Estimated by a model fitted to DFT

- P4/mmm TiAlN2(001) [rock salt (100)] on P63/mmc BN(0001): ML-predicted r²SCAN+rVV10 (remark: this method failed a lab check: work of separation) work of separation 0.48 J/m²